Machine-learning estimates, not calculations

Formula  Theory  Remark  Work of separation per unit area [J/m²]
P2_1/c molybdenum dioxide (010)/Fm-3m thallium hexachloroplatinate (100)  ML-r²SCAN+rVV10  this method failed a lab check: work of separation  0.3